SZn3Ni12 (Pmm2, no. 25) by ML-r2SCAN meta-GGA -> estimated band-gap energy 0.00 eV
BeY2O4 (R-3, no. 148), Mg at the O position by an ML model of the study of a defect (r2SCAN, against HSE06's band edges) (remark: further charges may be stable) -> defect formation enthalpy at mid-gap EF under the growth conditions most favourable to the defect 0.71 eV
CdFeO(OH)2Re (010) surface (Cm, no. 8) by ML-r2SCAN+rVV10 -> ionization potential 4.32 eV
Y4Rh7P6 (Im-3m) by ML-r2SCAN, quasi-harmonic to first order -> αV/3 at 300 K (r2SCAN) 11.0 ×10⁻⁶ K⁻¹
fcc gold, isolated Ca solute atom by ML-r2SCAN meta-GGA -> heat of solution with respect to the pure elemental solute -2.10 eV
Hf6Si2Pt (Immm, no. 71) by ML-r2SCAN meta-GGA -> E_form -0.72 eV/atom
Sr3Mn2V4O14F2 (C2/m, no. 12) by ML-HSE06 hybrid DFT -> electronic part of the relative permittivity (εel) 3.47
NaAuZn2 (110) surface (Fm-3m, no. 225) by ML-r2SCAN meta-GGA -> E_vac − EF 3.41 eV
MgZn8CdTe10 (P3m1, no. 156) by ML-r2SCAN and r2SCAN+rVV10 -> electronic part of the relative permittivity (εel) 7.35
YIr2B2 (001) surface (I4/mmm, no. 139) by ML-r2SCAN meta-GGA -> E_surf 1.83 J/m^2
K(110)/BaO(100) by ML-r2SCAN+rVV10 with HSE06 band edges (remark: this method failed a lab check) -> Ec − EF at the interface 0.37 eV
Mg2TeSe (R3m), at 300 K by ML-r2SCAN+rVV10 -> isotopically pure κph 12.8 W/m-K
AuSn/GaN(000-1) metal-semiconductor junction by ML-r2SCAN meta-GGA -> interfacial energy per unit area (γ_int) 1.31 J/m^2
YTl3Cu8F19 (Cm) by ML-r2SCAN meta-GGA -> bulk modulus B 41.7 GPa
Ra3Sc2BiSe6F3 (P4/mmm), at 300 K by ML-r2SCAN meta-GGA -> isotopically pure κph 1.86 W/m-K
Sr4PI5 (C2/m, no. 12) by ML-HSE06 hybrid DFT -> estimated band-gap energy 2.78 eV
a-Nb0.54Si0.46O2.27 by ML-r2SCAN meta-GGA (remark: a learned potential made the glass) -> static relative permittivity 10.2
Hf2O(AsO4)2 (P4/n) by ML-r2SCAN meta-GGA -> E_form -2.47 eV/atom
a-Ta0.51Y0.29La0.14Si0.06O2.04 by an ML model of a learned potential -> ρ 6.09 g cm⁻³
Pd2B/CdSe(0001) metal-semiconductor junction by ML-r2SCAN with HSE06 band edges (remark: this method failed a lab check) -> Ec − EF at the interface 0.03 eV
Ti0.85P0.15 metallic glass by ML-r2SCAN meta-GGA (remark: a learned potential made the glass; the modulus is about 15% above a fully relaxed glass's) -> Young's modulus 120 GPa
LaZrCo4P4 (P4/mmm, no. 123) by ML-r2SCAN meta-GGA -> bulk modulus B 155 GPa
ZnAl2SnAs4 (111) surface (P-42m, no. 111) by ML-r2SCAN meta-GGA -> E_surf 0.85 J/m^2
PdIn6Bi2 (20-21) surface (P-62m, no. 189) by ML-r2SCAN meta-GGA -> r²SCAN adsorption energy of H 0.31 eV